# Machine-learning estimates for materials that may not exist (not first-principles results)

ML-r2SCAN+rVV10 with HSE06 band edges gives Fm-3m CaS(100) on I-42d CuInSe2(101) a VBM of CaS relative to CuInSe2 of -0.8 eV.
ML-r2SCAN+rVV10 with HSE06 band edges predicts that the hexagonal GaN (11-20)/X1-La2SiO5 (100) interface, fit 2 has a VBM of GaN relative to La2SiO5 of 1.6 eV.
ML-r2SCAN+rVV10 with HSE06 band edges gives F-43m AgI(111)B on F-43m GaAs(100) a VBM of AgI relative to GaAs of -0.8 eV.
ML-r2SCAN+rVV10 with HSE06 band edges predicts that the pyrite-type RuSe2 (100)/orthorhombic Rh2S3 (001) interface has a VBM of RuSe2 relative to Rh2S3 of -0.5 eV.
ML-r2SCAN+rVV10 with HSE06 band edges predicts that the monoclinic HfZrO4 (001) [ferroelectric hafnia (100)]/orthorhombic CuSbS2 (001) interface has a VBM of HfZrO4 relative to CuSbS2 of -2.8 eV.
ML-r2SCAN+rVV10 with HSE06 band edges predicts that I-42d CuAlTe2(001) on Pnma Sb2Se3(100), fit 2 has a VBM of CuAlTe2 relative to Sb2Se3 of 0.0 eV.
ML-r2SCAN+rVV10 with HSE06 band edges predicts that the rhombohedral Bi2Se3 (0001)/hexagonal ZnO (10-10) interface has a VBM of Bi2Se3 relative to ZnO of 0.6 eV.
ML-r2SCAN+rVV10 with HSE06 band edges gives P63/mmc AgAlO2(10-10) on F-43m GaP(110) a VBM of AgAlO2 relative to GaP of -1.5 eV.
ML-r2SCAN+rVV10 with HSE06 band edges predicts that the hexagonal Li3P (10-11)/cuprite Cu2O (110) interface, fit 2 has a VBM of Li3P relative to Cu2O of 0.5 eV.
ML-r2SCAN+rVV10 with HSE06 band edges predicts that C2/m AlNbO4(001) on R-3c Al2O3(0001) has a VBM of AlNbO4 relative to Al2O3 of -0.8 eV.
ML-r2SCAN+rVV10 with HSE06 band edges predicts that the rhombohedral Ba3As2O8 (01-12)/cubic MgTe2 (110) interface has a VBM of Ba3As2O8 relative to MgTe2 of -3.1 eV.
ML-r2SCAN+rVV10 with HSE06 band edges gives the cubic Cs2SnCl6 (111)/rhombohedral CuFeO2 (01-12) interface a VBM of Cs2SnCl6 relative to CuFeO2 of -2.6 eV.
ML-r2SCAN+rVV10 with HSE06 band edges gives the chalcopyrite CuAlTe2 (001)/tetragonal AcOCl (001) interface a VBM of CuAlTe2 relative to AcOCl of 1.5 eV.
ML-r2SCAN+rVV10 with HSE06 band edges gives the rock-salt LiI (100)/tetragonal CuGaSe2 (110) interface a VBM of LiI relative to CuGaSe2 of -1.2 eV.
ML-r2SCAN+rVV10 with HSE06 band edges gives the rhombohedral Al4C3 (0001)/hexagonal GaN (11-20) interface a VBM of Al4C3 relative to GaN of 1.0 eV.
ML-r2SCAN+rVV10 with HSE06 band edges predicts that the rhombohedral Ga2O3 (10-11)/cubic LaAlO3 (110) interface has a VBM of Ga2O3 relative to LaAlO3 of -0.7 eV.
ML-r2SCAN+rVV10 with HSE06 band edges gives the tetragonal Sr3Ti2O7 (001)/cubic YN (100) interface a VBM of Sr3Ti2O7 relative to YN of -2.0 eV.
ML-r2SCAN+rVV10 with HSE06 band edges predicts that the tetragonal BaCu2O2 (100)/rhombohedral B (01-12) interface has a VBM of BaCu2O2 relative to B of -1.3 eV.
ML-r2SCAN+rVV10 with HSE06 band edges gives the cubic PrN (100)/cubic ScAuSn (110) interface (remark: 4f levels left out) a VBM of PrN relative to ScAuSn of -1.1 eV.
ML-r2SCAN+rVV10 with HSE06 band edges predicts that the tetragonal Hg2GeSe4 (001)/cubic KMnF3 (100) interface has a VBM of Hg2GeSe4 relative to KMnF3 of 0.3 eV.
ML-r2SCAN+rVV10 with HSE06 band edges predicts that the c-BN (100)/tetragonal K2HgO2 (001) interface has a VBM of BN relative to K2HgO2 of 1.1 eV.
ML-r2SCAN+rVV10 with HSE06 band edges gives R-3m TlBiTe2(10-14) on Pnma Ca2Ge(100) a VBM of TlBiTe2 relative to Ca2Ge of -0.6 eV.
ML-r2SCAN+rVV10 with HSE06 band edges predicts that P-4m2 AlInAs2(112) [zincblende (110)] on F-43m BN(110) has a VBM of AlInAs2 relative to BN of 2.3 eV.
ML-r2SCAN+rVV10 with HSE06 band edges predicts that Pnma CaTiO3(010) on I41/a AgTcO4(001) has a VBM of CaTiO3 relative to AgTcO4 of 0.5 eV.